Compound; Space group; System; Method; Remark; Result
Hf₄ZnN₄; I4/m; -; ML-PBEsol; -; modulus of elasticity in shear 122 GPa
a-Si₀.₅₂Y₀.₂₅W₀.₂₃O₂.₁; -; -; ML-HSE06; a learned potential made the glass; predicted gap with tail states 4.58 eV
amorphous C31B50Si19 at 2.629 g/cm³; -; -; ML-r2SCAN+rVV10; a learned potential made the glass; per-atom formation energy 0.22 eV per atom
Ti₅AlTe₂₃P₁₄; I4mm; -; ML-r2SCAN+D4; -; bulk elastic modulus 20.9 GPa
Mo₂O₃(PO₄)₂; Pnma; -; ML-r2SCAN; -; effective mass of electrons 5.1 m_0
LiGa (111)/AlF₃ (101̄1) contact; -; -; ML-r2SCAN+rVV10 with HSE06 band edges; this method failed a lab check; n-SBH 2.42 eV
ScAl₂N₃; Cmc2₁; -; ML-r2SCAN; -; modulus of elasticity in shear 83 GPa
Mg₂CrWO₆; P1; -; ML-r2SCAN+U; -; effective mass of electrons 2.35 m_0
HfGa3 on AlGaN2(0001); -; -; ML-r2SCAN; -; interfacial energy σ 0.84 J/m2
YF₃ (101)/cubic PbTiO₃ (100) heterointerface; -; -; ML-r2SCAN+rVV10 with HSE06 band edges; -; VBM of YF₃ relative to PbTiO₃ -4.01 eV
Ge/Si₁₋ₓGeₓ (x = 0.59375) interface, strained to In₀.₅Ga₀.₅P (001); -; -; ML-HSE06 + spin-orbit coupling; this method failed a lab check; VBM of Ge relative to Si₀.₄₀₆₂₅Ge₀.₅₉₃₇₅ 0.29 eV
(201̄)-oriented Ta₂Mn₃O₄ surface; C2/m; -; ML-r2SCAN; -; workfunction 3.68 eV
a-Ga₀.₅₆Si₀.₂₉W₀.₁₅O₁.₈₇; -; -; ML-r2SCAN+rVV10; a learned potential made the glass; density ρ 4.27 g cm⁻³
Na₂SnSiS₄; Pmn2₁; -; ML-r2SCAN+rVV10; -; modulus of elasticity in shear 13.3 GPa
a-S₀.₇₄Ge₀.₁₄Sb₀.₁₂; -; -; ML-r2SCAN+D3; a learned potential made the glass; ΔE_form -0.14 eV per atom
TlBrO3; Pnma; -; ML-HSE06; -; predicted electronic band gap 4.21 eV
InₓGa₁₋ₓSb (x = 0.1875)/In₀.₆₈₇₅Al₀.₃₁₂₅As₀.₅₆₂₅Sb₀.₄₃₇₅ interface, strained to GaSb (001); -; -; ML-HSE06 + spin-orbit coupling; this method failed a lab check; VBM of In₀.₁₈₇₅Ga₀.₈₁₂₅Sb relative to In₀.₆₈₇₅Al₀.₃₁₂₅As₀.₅₆₂₅Sb₀.₄₃₇₅ 0.44 eV
film of Y₃Si₅ on 6H-SiC (0001); -; -; ML-r2SCAN; -; interfacial energy σ 1.66 J/m2
Sr2MgWO6; Fm-3m; (331) surface, from the bulk band edges; ML-r2SCAN; -; E_vac − E_VBM 5.36 eV
GdNbO₄ (110)/SrGd₂O₄ (001) heterointerface; -; -; ML-r2SCAN+rVV10 with HSE06 band edges; 4f levels left out; VBM of GdNbO₄ relative to SrGd₂O₄ -0.57 eV
amorphous Al69Si24Ca7 oxide; -; -; ML-r2SCAN; a learned potential made the glass; static dielectric constant 7.5
ZnO (101̄0)/GaP (100) heterointerface; -; -; ML-r2SCAN+rVV10 with HSE06 band edges; -; VBM of ZnO relative to GaP -1.72 eV
SrCaBiSbO₆; P222; Ca on the Sr site (CaSr), growth conditions giving the lowest defect formation energy; ML-r2SCAN with HSE06 band edges; further charges may be stable; formation energy (EF = Eg/2) 0.18 eV
AcGaO3; R-3c; Ga and Ac on each other's sites, charge: 0; ML-r2SCAN; -; site-exchange energy for two neighboring atoms 6.31 eV